Learned estimates of DFT results for real and hypothetical materials

crystal; symmetry; case; theory; remark; result
Na2Mo2O7; C2; -; ML-DFT-r2SCAN; without LO-TO splitting; top optical phonon 955 cm-1
GeS; Pnma; O replacing S, in the growth that favours it most; ML-r²SCAN+rVV10 with HSE06 band edges; further charges may be stable; formation energy with Fermi level in mid gap 0.86 eV